crystal; method; n-type SBH [eV]
TiN(001) on MgTiO3(10−14) (ilmenite structure); ML-r2SCAN+rVV10 with HSE06 band edges; 0.7
Pt3Sn(111) on Sr-ended SrHfO3(101) (orthorhombic perovskite structure); ML-r2SCAN+rVV10 with HSE06 band edges; 2.9
Ti(0001)–LaOBr(001) interface; ML-r2SCAN+rVV10 with HSE06 band edges; 1.1
Al(001)–MgTiO3(0001) interface; ML-r2SCAN+rVV10 with HSE06 band edges; 1.1
Cu(111)–Sr-terminated SrHfO3(010) interface; ML-r2SCAN+rVV10 with HSE06 band edges; 2.7
Pd(111)–NaCl(001) interface; ML-r2SCAN+rVV10 with HSE06 band edges; 3.2
Fe(110) on MgO(110) (rock salt structure); ML-r2SCAN+rVV10 with HSE06 band edges; 2.8
TiAl(101) on Ta2O5(111) (B-type pentoxide structure); ML-r2SCAN+rVV10 with HSE06 band edges; 0.6